Values estimated by a neural network (not calculations)

With ML-r2SCAN+rVV10, we obtain for Na (110) on top of Nb-ended Nb2AlC (0001) (remark: this method failed a lab check) a work of adhesion (limited to the metal's work of cohesion) of 0.53 J/m^2.
With ML-r2SCAN+rVV10, we obtain for Cd (0001) on top of PtCoO2 (01−12) (remark: this method failed a lab check) a work of adhesion (limited to the metal's work of cohesion) of 0.93 J/m^2.
Calculations on Nb (110) on top of TaB (111) with ML-r2SCAN+rVV10 (remark: this method failed a lab check) yield a work of adhesion (limited to the metal's work of cohesion) of 4.78 J/m^2.
With ML-r2SCAN+rVV10, we obtain for Ba (110) on top of TaSi2 (0001) (remark: this method failed a lab check) a work of adhesion (limited to the metal's work of cohesion) of 0.79 J/m^2.
Calculations on Cd (0001) on top of HfC (110) with ML-r2SCAN+rVV10 (remark: this method failed a lab check) yield a work of adhesion (limited to the metal's work of cohesion) of 0.94 J/m^2.
Calculations on Mg (0001) on top of corundum-structured In2O3 (11−20) with ML-r2SCAN+rVV10 (remark: this method failed a lab check) yield a work of adhesion (limited to the metal's work of cohesion) of 1.51 J/m^2.
With ML-r2SCAN+rVV10, we obtain for Rh (001) on top of ScN (001) (remark: this method failed a lab check) a work of adhesion (limited to the metal's work of cohesion) of 2.40 J/m^2.
With ML-r2SCAN+rVV10, we obtain for Ag(111) on Li3PO4(010) (lithiophosphate structure) (remark: this method failed a lab check) a work of adhesion (limited to the metal's work of cohesion) of 0.480 J/m^2.
Calculations on Ba (110) on top of LiNbO3 (11−20) with ML-r2SCAN+rVV10 (remark: this method failed a lab check) yield a work of adhesion (limited to the metal's work of cohesion) of 0.81 J/m^2.
Calculations on CuZn (110) on top of PtSi (210) with ML-r2SCAN+rVV10 (remark: this method failed a lab check) yield a work of adhesion (limited to the metal's work of cohesion) of 2.44 J/m^2.
With ML-r2SCAN+rVV10, we obtain for K(110) on S-ended Ti2SC(0001) (211 MAX structure) (remark: this method failed a lab check) a work of adhesion (limited to the metal's work of cohesion) of 0.276 J/m^2.
With ML-r2SCAN+rVV10, we obtain for Ag (001) on top of LiNbO3 (11−20) (remark: this method failed a lab check) a work of adhesion (limited to the metal's work of cohesion) of 0.65 J/m^2.
Calculations on W (110) on top of Na2O (111) with ML-r2SCAN+rVV10 (remark: this method failed a lab check) yield a work of adhesion (limited to the metal's work of cohesion) of 0.61 J/m^2.
With ML-r2SCAN+rVV10, we obtain for Ti (0001) on top of HfN (110) (remark: this method failed a lab check) a work of adhesion (limited to the metal's work of cohesion) of 4.45 J/m^2.
With ML-r2SCAN+rVV10, we obtain for Pt (111) on top of CoSi2 (111) (remark: this method failed a lab check) a work of adhesion (limited to the metal's work of cohesion) of 4.12 J/m^2.
With ML-r2SCAN+rVV10, we obtain for Al(001) on OsB2(110) (ruthenium diboride structure) (remark: this method failed a lab check) a work of adhesion (limited to the metal's work of cohesion) of 2.30 J/m^2.
Calculations on Bi(0001) on MgF2(100) (rutile structure) with ML-r2SCAN+rVV10 (remark: this method failed a lab check) yield a work of adhesion (limited to the metal's work of cohesion) of 0.202 J/m^2.
With ML-r2SCAN+rVV10, we obtain for Pt(001) on NbC(110) (rock salt structure) (remark: this method failed a lab check) a work of adhesion (limited to the metal's work of cohesion) of 4.83 J/m^2.
With ML-r2SCAN+rVV10, we obtain for Fe (110) on top of LiGaO2 (100) (remark: this method failed a lab check) a work of adhesion (limited to the metal's work of cohesion) of 2.27 J/m^2.
With ML-r2SCAN+rVV10, we obtain for Pt3Sn (111) on top of B-ended Mo2B (001) (remark: this method failed a lab check) a work of adhesion (limited to the metal's work of cohesion) of 3.40 J/m^2.
With ML-r2SCAN+rVV10, we obtain for CoAl (110) on top of BaF2 (111) (remark: this method failed a lab check) a work of adhesion (limited to the metal's work of cohesion) of 0.53 J/m^2.
Calculations on Sb (0001) on top of NbSi2 (11−21) with ML-r2SCAN+rVV10 (remark: this method failed a lab check) yield a work of adhesion (limited to the metal's work of cohesion) of 0.60 J/m^2.
With ML-r2SCAN+rVV10, we obtain for Ga(010) on Mo-ended Mo3Si(001) (A15 structure) (remark: this method failed a lab check) a work of adhesion (limited to the metal's work of cohesion) of 2.66 J/m^2.
Calculations on AgMg (110) on top of AlF3 (01−12) with ML-r2SCAN+rVV10 (remark: this method failed a lab check) yield a work of adhesion (limited to the metal's work of cohesion) of 0.65 J/m^2.
With ML-r2SCAN+rVV10, we obtain for Pb (111) on top of CaTiO3 (001) (remark: this method failed a lab check) a work of adhesion (limited to the metal's work of cohesion) of 0.465 J/m^2.
With ML-r2SCAN+rVV10, we obtain for In (101) on top of Na2O (111) (remark: this method failed a lab check) a work of adhesion (limited to the metal's work of cohesion) of 0.490 J/m^2.
Calculations on Pt (111) on top of Sc-ended ScB2 (0001) with ML-r2SCAN+rVV10 (remark: this method failed a lab check) yield a work of adhesion (limited to the metal's work of cohesion) of 4.30 J/m^2.
Calculations on W (110) on top of OsO2 (110) with ML-r2SCAN+rVV10 (remark: this method failed a lab check) yield a work of adhesion (limited to the metal's work of cohesion) of 3.86 J/m^2.
Calculations on Ir(001) on SnO(001) (litharge structure) with ML-r2SCAN+rVV10 (remark: this method failed a lab check) yield a work of adhesion (limited to the metal's work of cohesion) of 2.34 J/m^2.
Calculations on TiAl (101) on top of KCl (110) with ML-r2SCAN+rVV10 (remark: this method failed a lab check) yield a work of adhesion (limited to the metal's work of cohesion) of 0.52 J/m^2.
With ML-r2SCAN+rVV10, we obtain for Bi (0001) on top of Al2SiO5 (001) (remark: this method failed a lab check) a work of adhesion (limited to the metal's work of cohesion) of 0.377 J/m^2.
With ML-r2SCAN+rVV10, we obtain for Zn (0001) on top of C49-structured TiSi2 (010) (remark: this method failed a lab check) a work of adhesion (limited to the metal's work of cohesion) of 1.12 J/m^2.